Estimates from a network trained on simulations for known or invented materials (not calculations).

According to ML-r2SCAN with HSE06 band edges, a W2B/6H-SiC(000-1) Schottky junction (remark: this method failed a lab check) has an n-type SBH of 1.16 eV.

According to ML-r2SCAN with HSE06 band edges, FeAl on GaN(10-10) (remark: this method failed a lab check) has an n-type SBH of 0.88 eV.

According to ML-r2SCAN with HSE06 band edges, a VPt2/ZnO(000-1) Schottky junction (remark: this method failed a lab check) has an n-type SBH of 0.25 eV.

According to ML-r2SCAN with HSE06 band edges, an YIr2/GaN(10-10) Schottky junction (remark: this method failed a lab check) has an n-type SBH of 1.52 eV.

At the ML-r2SCAN with HSE06 band edges level, a Ta3Au/ZnS(110) Schottky junction (remark: this method failed a lab check) shows an n-type SBH of 1.24 eV.

According to ML-r2SCAN with HSE06 band edges, a NbRh/6H-SiC(000-1) Schottky junction (remark: this method failed a lab check) has an n-type SBH of 1.04 eV.

At the ML-r2SCAN with HSE06 band edges level, a PdCu3/CdSe(0001) Schottky junction (remark: this method failed a lab check) shows an n-type SBH of 0.00 eV.

At the ML-r2SCAN with HSE06 band edges level, a Mo2B/InGaAs2(001) Schottky junction (remark: this method failed a lab check) shows an n-type SBH of -0.04 eV.

At the ML-r2SCAN with HSE06 band edges level, TiSi2 on O-terminated diamond(110) (remark: this method failed a lab check) shows an n-type SBH of 3.16 eV.

According to ML-r2SCAN with HSE06 band edges, a Ta2AlC/Si(111) Schottky junction (remark: this method failed a lab check) has an n-type SBH of 0.32 eV.

At the ML-r2SCAN with HSE06 band edges level, a VB/AlGaN2(10-10) Schottky junction (remark: this method failed a lab check) shows an n-type SBH of 1.68 eV.

According to ML-r2SCAN with HSE06 band edges, a RhSn/GaSb(110) Schottky junction (remark: this method failed a lab check) has an n-type SBH of 0.38 eV.

At the ML-r2SCAN with HSE06 band edges level, a TiCu/4H-SiC(0001) Schottky junction (remark: this method failed a lab check) shows an n-type SBH of 1.22 eV.

At the ML-r2SCAN with HSE06 band edges level, a Sc3FeC4/3C-SiC(110) Schottky junction (remark: this method failed a lab check) shows an n-type SBH of 0.49 eV.

At the ML-r2SCAN with HSE06 band edges level, CoAl on H-terminated diamond(001) (remark: this method failed a lab check) shows an n-type SBH of 4.87 eV.

At the ML-r2SCAN with HSE06 band edges level, a Ti3SiC2/β-Ga2O3(001) Schottky junction (remark: this method failed a lab check) shows an n-type SBH of -0.13 eV.

According to ML-r2SCAN with HSE06 band edges, YB2 on Si(001) (remark: this method failed a lab check) has an n-type SBH of 0.36 eV.

According to ML-r2SCAN with HSE06 band edges, TiCr2 on GaN(10-10) (remark: this method failed a lab check) has an n-type SBH of 0.69 eV.

At the ML-r2SCAN with HSE06 band edges level, an AgZn/SiGe(001) Schottky junction (remark: this method failed a lab check) shows an n-type SBH of 0.79 eV.

At the ML-r2SCAN with HSE06 band edges level, an YCu2/3C-SiC(001) Schottky junction (remark: this method failed a lab check) shows an n-type SBH of 0.48 eV.

According to ML-r2SCAN with HSE06 band edges, an YRh5/Cd2SeTe(001) Schottky junction (remark: this method failed a lab check) has an n-type SBH of -0.10 eV.

At the ML-r2SCAN with HSE06 band edges level, a LaGe/β-Ga2O3(001) Schottky junction (remark: this method failed a lab check) shows an n-type SBH of -0.12 eV.

According to ML-r2SCAN with HSE06 band edges, a Re2P/AlGaAs2(001) Schottky junction (remark: this method failed a lab check) has an n-type SBH of 0.93 eV.

At the ML-r2SCAN with HSE06 band edges level, a LaRh3/H-terminated diamond(001) Schottky junction (remark: this method failed a lab check) shows an n-type SBH of 3.37 eV.